Predictions of a model fitted to DFT

ML-DFT-r2SCAN gives the (112) surface of RbN (P-1) a γ_surf of 0.15 J/m². ML-r²SCAN+rVV10 with HSE06 band edges gives orthorhombic Sr2PdO3 (001) on a cubic Si (111) substrate a valence band offset (Sr2PdO3 relative to Si) of -0.79 eV. ML-DFT-r2SCAN predicts that In5 Sn1 (R32, #155) has a plasma frequency ωp of 8.55 eV. ML-DFT-r2SCAN predicts that Mg5 Mo9 O30 W6 (Cm, #8) has a static dielectric constant ε0 of 12.2. ML-DFT-r2SCAN predicts that crystalline Ti3HfC4 on amorphous HfO2 with 7 O/nm² between them (remark: a learned potential made the glass; this method failed a lab check) has a Φm,eff of 3.78 eV. ML-r²SCAN+rVV10 with HSE06 band edges predicts that a Mg vacancy defect in Hg1 Mg1 Se2 (P3m1, #156) (at the defect's most favorable μ limit) (remark: further charges may be stable) has a midgap formation energy of 1.58 eV. an ML model of a learned potential predicts that a-Sb26Te74 (at.%) has a volumetric mass density of 6.09 g/cm^3. ML-r²SCAN+rVV10 with HSE06 band edges predicts that Au (001) on a Ca-ended orthorhombic perovskite-type CaZrO3 (010) substrate has a φBn of 2.83 eV.